# Values estimated by a neural network for materials that may not exist

At the ML-DFT-r2SCAN level, the neutral niobium vacancy (VNb) in Nb5Au4Si4 (niobium gold silicide) (I4/m) (Nb-rich growth conditions) shows a defect formation energy of 2.42 eV. According to ML-DFT-r2SCAN, the neutral nitrogen vacancy (VN) in Na6ThZr2N6 (sodium thorium zirconium nitride) (P-31m) (N-rich growth conditions) has a defect formation energy of 2.88 eV. According to ML-r²SCAN+rVV10, the neutral phosphorus vacancy (VP) in Ge3In2P4 (C2/c) (P-rich growth conditions) has a defect formation energy of 1.95 eV. According to ML-r²SCAN+U, the neutral copper vacancy (VCu) in Ba2CeCr2Cu2F18 (P-1) (Cu-rich growth conditions) has a defect formation energy of 3.78 eV. According to ML-DFT-r2SCAN, a neutral Al vacancy in ZnAl3 (I4/mmm) (Al-rich) has a defect formation energy of 0.52 eV. According to ML-DFT-r2SCAN, the neutral manganese vacancy (VMn) in LaMnS3 (lanthanum manganese sulfide) (Pnma) (Mn-rich growth conditions) has a defect formation energy of 3.20 eV. At the ML-DFT-r2SCAN level, a neutral P vacancy in Ba3P2O8 (R-3m) (P-rich) shows a defect formation energy of 12.92 eV. At the ML-DFT-r2SCAN level, the neutral chromium vacancy (VCr) in Zr-Cr-Mn compound Zr2Cr3Mn (C2/m) (Cr-rich growth conditions) shows a defect formation energy of 1.88 eV.